{"compound": "C6Mo2F12", "space_group": "P21/c", "system": "(011) surface", "method": "ML-r2SCAN+rVV10", "VBM depth below vacuum [eV]": 6.68}
{"compound": "Ta3VW2", "space_group": "P4/mmm", "system": "(111)-oriented surface", "method": "ML-DFT (r2SCAN)", "γ_surf [J m-2]": 3.02}